Estimated by a model fitted to DFT

Within ML-estimated r²SCAN, Vac(Zr)-mediated Ge(Zr) diffusion in zirconia in P42/nmc (tetragonal, net charge -4) is found to have a migration barrier of 2.83 eV. Co(i) migration in cadmium telluride in F-43m (zinc-blende, singly positive) was studied in estimated r²SCAN, where its migration barrier equals 0.49 eV. Within ML-predicted r²SCAN, Co(i) migration in aluminum arsenide in F-43m (zinc-blende, net charge 0) is found to have a migration barrier of 0.46 eV. Mn(i) migration in silicon nitride in P63/m (β-phase, triply positive) was studied in ML-r²SCAN, where its migration barrier equals 0.26 eV. Sn migration by the vacancy mechanism in SiC in P63mc (4H, on Si's site, paired with a vacancy of Si, charge -1) was studied in surrogate r²SCAN, where its migration barrier equals 3.71 eV. Ni(i) migration in hafnium oxide in Pca21 (polar orthorhombic, singly positive) was studied in ML-predicted HSE06, where its migration barrier equals 1.74 eV. Co(i) migration in hafnium silicate in I41/amd (zircon-type, triply positive) was studied in ML-estimated HSE06, where its migration barrier equals 1.04 eV. C(i) migration in alumina in C2/m (θ-phase, net charge +4) was studied in ML-r²SCAN, where its migration barrier equals 1.67 eV. Within ML-estimated HSE06, Sn migration by the interstitial mechanism in Ga2O3 in C2/m (β-phase, charge 0) is found to have a migration barrier of 0.57 eV. H(i) migration in boron arsenide in F-43m (zinc-blende, singly negative) was studied in estimated HSE06, where its migration barrier equals 1.11 eV. Ti(i) migration in zinc oxide in P63mc (wurtzite, net charge +4) was studied in ML-estimated r²SCAN, where its migration barrier equals 1.44 eV. Within surrogate r²SCAN, Fe migration by the interstitial mechanism in InGaAs2 in P-4m2 (ordered zinc-blende, charge 0) is found to have a migration barrier of 0.31 eV. Vac(Ta)-mediated C(Ta) diffusion in tantalum nitride in P-6m2 (WC-type) was studied in surrogate r²SCAN, where its migration barrier equals 3.43 eV. Vac(Mo)-mediated Se(Mo) diffusion in molybdenum in Im-3m (bcc) was studied in ML-estimated r²SCAN, where its migration barrier equals 1.63 eV. Mg migration by the interstitial mechanism in SiO2 in P3221 (α-quartz, charge 0) was studied in estimated r²SCAN, where its migration barrier equals 0.66 eV. Cr(i) migration in cuprous oxide in Pn-3m (cuprite, singly positive) was studied in ML-estimated HSE06, where its migration barrier equals 0.49 eV. Within estimated r²SCAN, O(i) migration in gallium arsenide in F-43m (zinc-blende, net charge 0) is found to have a migration barrier of 1.92 eV. Within ML-estimated r²SCAN, Ta(i) migration in calcium fluoride in Fm-3m (fluorite-type, doubly positive) is found to have a migration barrier of 2.32 eV. Within estimated r²SCAN, Vac(Ru)-mediated Lu(Ru) diffusion in ruthenium in P63/mmc (hcp) is found to have a migration barrier of 2.68 eV. Within surrogate r²SCAN, Vac(Si)-mediated Lu(Si) diffusion in nickel disilicide in Fm-3m (fluorite-type) is found to have a migration barrier of 1.95 eV. Within estimated r²SCAN, Co(i) migration in lithium tantalate in R3c (rhombohedral, net charge 0) is found to have a migration barrier of 0.79 eV. Within ML-predicted HSE06, As migration by the interstitial mechanism in WSe2 in P63/mmc (bulk 2H, charge +1) is found to have a migration barrier of 1 eV. Within ML-estimated r²SCAN, Be(i) migration in zirconium silicate in I41/amd (zircon-type, doubly positive) is found to have a migration barrier of 0.54 eV. Within ML-predicted HSE06, Zn(i) migration in silicon in Fd-3m (diamond-cubic, singly positive) is found to have a migration barrier of 0.45 eV. Within ML-predicted HSE06, Mo(i) migration in YAG in Ia-3d (garnet, net charge +4) is found to have a migration barrier of 1.65 eV. Ge migration by the vacancy mechanism in ZnS in F-43m (zinc-blende, on Zn's site, paired with a vacancy of Zn, charge -2) was studied in ML-estimated HSE06, where its migration barrier equals 1.67 eV. Na migration by the vacancy mechanism in GaN in P63mc (wurtzite, on Ga's site, paired with a vacancy of Ga, charge -5) was studied in ML-predicted r²SCAN, where its migration barrier equals 2.25 eV. Mn migration by the interstitial mechanism in GeO2 in P42/mnm (rutile, charge 0) was studied in ML-predicted r²SCAN, where its migration barrier equals 0.33 eV. Within surrogate r²SCAN, F(i) migration in zinc telluride in F-43m (zinc-blende, singly positive) is found to have a migration barrier of 0.74 eV. Br(i) migration in germanium in Fd-3m (diamond-cubic, triply positive) was studied in ML-estimated r²SCAN, where its migration barrier equals 1.69 eV. N(i) migration in indium oxide in Ia-3 (bixbyite, triply negative) was studied in surrogate HSE06, where its migration barrier equals 2.12 eV.